{"compound": "CdHg2Se3", "space_group": "Cc", "system": "interchange of one Cd atom and one Hg atom, charge: 0", "method": "ML-r2SCAN+rVV10", "E_f (close antisite pair) [eV]": 0.0}
{"compound": "PdRh3As16Al4", "space_group": "P-43m", "method": "ML-r2SCAN meta-GGA", "resistivity ρ at 300 K [μΩ·cm]": 89}
{"compound": "BL V2Te", "method": "ML-r2SCAN+rVV10", "remark": "this method failed a lab check", "interlayer separation energy [J m-2]": 0.42}
{"compound": "cubic Al (110)/tetragonal Ba2ZnN2 (110), lattice match 2", "method": "ML-r2SCAN+rVV10", "remark": "this method failed a lab check", "work of interfacial separation [J m-2]": 1.5}
{"compound": "β-Al1.25In0.25Ga0.5O3/β-Ga0.75Al1.25O3 heterojunction on β-AlGaO3(010)", "method": "an ML model of a dielectric-dependent hybrid+SOC", "remark": "this method failed a lab check", "conduction band discontinuity ΔEc (positive if higher in β-Al1.25Ga0.75O3) [eV]": 0.7}
{"compound": "InAuY2", "space_group": "P4/mmm", "system": "(113)-oriented surface", "method": "ML-r2SCAN meta-GGA", "surface energy per unit area [J m-2]": 1.1}
{"compound": "InLiCl2", "space_group": "C2", "method": "ML-r2SCAN meta-GGA", "E_form [eV atom⁻¹]": -1.5}
{"compound": "CuMnSi2O6", "space_group": "C2/c", "system": "(10-1)-oriented surface, from the bulk band edges", "method": "ML-r2SCAN+U", "VBM depth below vacuum [eV]": 6.2}
{"compound": "Y6TeO12", "space_group": "R-3", "system": "Te antisite on the Y site", "method": "ML-r2SCAN with HSE06 band edges", "remark": "further charges may be stable", "(1+/0) defect level above the top of the valence band [eV]": 3.6}
{"compound": "CuS on Si(111)", "method": "ML-r2SCAN with HSE06 band edges", "remark": "this method failed a lab check", "barrier height ΦBn [eV]": 0.4}
{"compound": "GaAsO4", "space_group": "P3121", "system": "W substituting for As, growth conditions most conducive to defect formation", "method": "ML-r2SCAN with HSE06 band edges", "remark": "further charges may be stable", "defect formation energy with EF halfway between the VBM and CBM [eV]": 0.3}
{"compound": "melt-quenched amorphous arsenic-sulfur (54 at.% As and 46 at.% S)", "method": "ML-r2SCAN+rVV10", "remark": "a learned potential made the glass", "mass per unit volume [g/cm3]": 3.5}
{"compound": "PtRb2Cl4", "space_group": "P4/mmm", "system": "interstitial Cl (Cl_i) diffusion, ion charge: -1, path: the easiest", "method": "ML-r2SCAN+rVV10 on a learned potential's paths", "barrier height for migration [eV]": 0.8}
{"compound": "Bi", "space_group": "R-3m", "system": "dilute-limit Li incorporation", "method": "ML-r2SCAN+rVV10", "solution energy referenced to the solute's elemental chemical potential [eV]": 0.2}
{"compound": "MgRb2Cl4", "space_group": "Pmma", "system": "(100)-oriented surface", "method": "ML-r2SCAN+rVV10", "VBM depth below vacuum [eV]": 6.5}
{"compound": "C11H14Cl3NO3", "space_group": "P21", "method": "ML-r2SCAN+rVV10", "CBM effective mass [mₑ]": 8}
{"compound": "Gd3EuS4", "space_group": "R-3m", "method": "ML-r2SCAN meta-GGA", "predicted band gap [eV]": 0.0}
{"compound": "V2Mg2S7", "space_group": "Pm", "system": "(13-1)-oriented surface", "method": "ML-RPBE", "OH adsorption energy using the revised PBE functional of Hammer, Hansen and Nørskov [eV]": 0.3}
{"compound": "InLaCaSe4", "space_group": "P2/m", "method": "ML-r2SCAN, quasi-harmonic to first order", "mean linear thermal expansion coefficient at 300 K from r2SCAN [10⁻⁶/K]": 11}
{"compound": "YSbSe3", "space_group": "Cmc21", "system": "(010)-oriented surface", "method": "ML-r2SCAN meta-GGA", "surface energy per unit area [J m-2]": 0.0}
{"compound": "Bi2MgTe4", "space_group": "Fd-3m", "method": "ML-r2SCAN meta-GGA", "elastic shear modulus [GPa]": 13}
{"compound": "cubic Ni3Si (111) on tetragonal LaCuOSe (101)", "method": "ML-r2SCAN+rVV10 with HSE06 band edges", "remark": "this method failed a lab check", "barrier height ΦBn [eV]": 1.6}
{"compound": "melt-quenched amorphous Si30.6Ta3.2Mg1.8O51.6N12.9", "method": "ML-r2SCAN meta-GGA", "remark": "a learned potential made the glass", "predicted electronic gap counting tail states [eV]": 2.9}
{"compound": "Ba (110)/Ti-ended 312 MAX-structured Ti3SiC2 (0001)", "method": "ML-r2SCAN+rVV10", "remark": "this method failed a lab check", "work of separation (WoS) [J m-2]": 1.9}
{"compound": "Tl (0001)/litharge-structured PbO (001)", "method": "ML-r2SCAN+rVV10 with HSE06 band edges", "barrier height ΦBn [eV]": 0.6}
{"compound": "VNbTiTaS8", "space_group": "P-1", "method": "ML-r2SCAN+rVV10", "predicted band gap [eV]": 0.0}
{"compound": "amorphous Nb76Ga14Ti10 oxide", "method": "ML-r2SCAN with HSE06's shift", "remark": "a learned potential made the glass; this method failed a lab check", "predicted Tauc optical gap [eV]": 4.2}
{"compound": "Li16InGa15Se24S8", "space_group": "P1", "system": "(1-10) surface", "method": "ML-r2SCAN meta-GGA", "surface energy per unit area [J m-2]": 0.5}
{"compound": "Al3IrCa2", "space_group": "R-3m", "system": "(11-23)-oriented surface", "method": "ML-RPBE", "OH adsorption energy using the revised PBE functional of Hammer, Hansen and Nørskov [eV]": -1.5}
{"compound": "NbON", "space_group": "P21/c", "system": "H at an interstitial site", "method": "ML-r2SCAN with HSE06 band edges", "remark": "further charges may be stable", "(1+/0) defect level above the top of the valence band [eV]": 2.8}
{"compound": "Ti2Ga5SiRu4", "space_group": "Pm-3m", "system": "(110) surface", "method": "ML-r2SCAN meta-GGA", "hydrogen adsorption energy calculated with the r²SCAN functional [eV]": -0.6}
{"compound": "PtSnLa2", "space_group": "P21/m", "method": "ML-r2SCAN meta-GGA", "E_form [eV atom⁻¹]": -1.1}